Surrogate-model predictions

Co(110) [Fm-3m]/Rb2PtC2(10-10) [P-3m1] stack by ML-estimated r²SCAN+rVV10 (remark: this method failed a lab check: work of separation) -> ideal work of separation 0.36 J m-2
Ti5Al2C3(0001) [R-3m]/Pd3Sn(110) [Pm-3m] stack by ML-estimated r²SCAN+rVV10 -> ideal work of separation 4.26 J m-2
Pa-3 ZnSe2(110) on P42/mnm MgH2(110) by ML-estimated r²SCAN+rVV10 -> ideal work of separation 0.87 J m-2
P4/mmm TaRu(110) on P21212 Pd7Se4(010) by ML-estimated r²SCAN+rVV10 -> ideal work of separation 3.45 J m-2
Ti(10-11) [P6_3/mmc]/Mo2N(001) [I4_1/amd] stack by ML-estimated r²SCAN+rVV10 -> ideal work of separation 4.67 J m-2
Fd-3m LaRu2(111) on P4/mmm NbRu(101) by ML-estimated r²SCAN+rVV10 -> ideal work of separation 3.37 J m-2
F-43m VFeSb(110) on Pm-3m PbTiO3(100) by ML-estimated r²SCAN+rVV10 -> ideal work of separation 1.69 J m-2
Bi2Al4O9(010) [Pbam]/SrTa2O6(100) [Pnma] stack by ML-estimated r²SCAN+rVV10 -> ideal work of separation 0.94 J m-2
LaPb3(100) [Pm-3m]/ZnSiAs2(100) [I-42d] stack by ML-estimated r²SCAN+rVV10 (remark: this method failed a lab check: work of separation) -> ideal work of separation 1.03 J m-2
Fm-3m LaH2(111) on P21/m Ir4Si5(001) by ML-estimated r²SCAN+rVV10 -> ideal work of separation 2.49 J m-2
PrH2(110) [Fm-3m]/Ir2P(110) [Fm-3m] stack by ML-estimated r²SCAN+rVV10 -> ideal work of separation 3.31 J m-2
Rh2P(100) [Fm-3m]/NiB(010) [Cmcm] stack by ML-estimated r²SCAN+rVV10 -> ideal work of separation 3.87 J m-2
Fd-3m ZrMo2(110) on P4/mmm TaRu(101) by ML-estimated r²SCAN+rVV10 -> ideal work of separation 4.85 J m-2
Fm-3m Ar(110) on I-42m Cu2ZnGeS4(001) by ML-estimated r²SCAN+rVV10 -> ideal work of separation 0.15 J m-2
AlAs(110) [F-43m]/LaSeF(10-10) [P6_3/mmc] stack by ML-estimated r²SCAN+rVV10 -> ideal work of separation 0.83 J m-2
F-43m AlSb(110) on P21/c As2Se3(010) by ML-estimated r²SCAN+rVV10 -> ideal work of separation 0.46 J m-2
V(100) [Im-3m]/NaMgF3(001) [Pnma] stack by ML-estimated r²SCAN+rVV10 (remark: this method failed a lab check: work of separation) -> ideal work of separation 1.04 J m-2
MnSb(10-10) [P6_3/mmc]/IrSi(101) [Pnma] stack by ML-estimated r²SCAN+rVV10 -> ideal work of separation 1.97 J m-2
Cr(110) on NiGe(111) (MnP structure) by ML-estimated r²SCAN+rVV10 (remark: this method has passed no lab check, and failed one on pairs that react) -> ideal work of separation 3.7 J m-2
HfIr3(111) [Pm-3m]/RuGa2(010) [Fddd] stack by ML-estimated r²SCAN+rVV10 (remark: this method failed a lab check: work of separation) -> ideal work of separation 4.08 J m-2
HfO2(001) [P4_2/nmc]/HfS3(001) [P2_1/m] stack by ML-estimated r²SCAN+rVV10 -> ideal work of separation 0.34 J m-2
NbRu(101) [P4/mmm]/Ti(10-11) [P6_3/mmc] stack by ML-estimated r²SCAN+rVV10 -> ideal work of separation 4.63 J m-2
SrZrN2(10-14) [R-3m]/CdS(110) [F-43m] stack by ML-estimated r²SCAN+rVV10 -> ideal work of separation 0.81 J m-2
P42/mnm RuO2(101) on P4/nmm ZrSiS(001) by ML-estimated r²SCAN+rVV10 -> ideal work of separation 0.66 J m-2